# Machine-learning estimates for known or invented materials (not simulated directly)

Q: What does ML-r2SCAN give for Zr4Nb3 in I4/mmm?
A: The volume-normalized absorption cross section of a small nanosphere in water (400–700 nm) is 15.2 μm²/μm³.

Task: estimate the ML-HSE06+SOC result for In0.5625Al0.1875Ga0.25As/In0.5625Al0.0625Ga0.375As on InP(110).
Answer: estimated energy gap of In0.5625Al0.0625Ga0.375As 0.68 eV

Q: What does ML-r2SCAN and r2SCAN+rVV10 give for Ag2CdSiSe4 in I-42m?
A: The frequency of the highest polar LO mode is 420 1/cm.

Q: What does ML-r2SCAN give for LiBa2Bi in Fm-3m?
A: The bulk resistivity × electron mean free path is 54.1 ×10⁻¹⁶ Ω m².